# Surrogate-model predictions for possibly hypothetical materials (not simulated directly)

Q: What does ML-r2SCAN+rVV10 with HSE06 band edges give for Fm-3m Rh(111) on P42/mnm SnO2(110), fit 4 (remark: this method failed a lab check)?
A: The φ_Bn is 0.12 eV.

Task: estimate the ML-r2SCAN+rVV10 with HSE06 band edges result for a Fm-3m Au(111) contact to R-3m KSmS₂(0001) (remark: this method failed a lab check; 4f levels left out).
Answer: φ_Bn 2.89 eV

Task: estimate the ML-r2SCAN+rVV10 with HSE06 band edges result for an Immm V₃B₄(112) contact to P-3m1 CaMg₂As₂(0001) (remark: this method failed a lab check).
Answer: φ_Bn 0.81 eV

Task: estimate the ML-r2SCAN+rVV10 with HSE06 band edges result for R-3m B13C2(0001) on P-1 HfZrO4(001) [baddeleyite (001)] (remark: this method failed a lab check).
Answer: φ_Bn 1.34 eV

Task: estimate the ML-r2SCAN+rVV10 with HSE06 band edges result for a P4₂/mnm RuO₂(110) contact to Pca2₁ ZrO₂(100) (remark: this method failed a lab check).
Answer: φ_Bn 2.97 eV

Task: estimate the ML-r2SCAN+rVV10 with HSE06 band edges result for an Immm V₃B₄(001) contact to Pnma Ca₂SiO₄(010) (remark: this method failed a lab check).
Answer: φ_Bn 1.17 eV

Task: estimate the ML-r2SCAN+rVV10 with HSE06 band edges result for a P6₃/mmc Mg(0001) contact to F-43m TiPtGe(110), coincidence cell 2 (remark: this method failed a lab check).
Answer: φ_Bn 0.82 eV

Q: What does ML-r2SCAN+rVV10 with HSE06 band edges give for a Fm-3m Ag(110) contact to P6₃/mmc K₃Sb(0001) (remark: this method failed a lab check)?
A: The φ_Bn is -0.09 eV.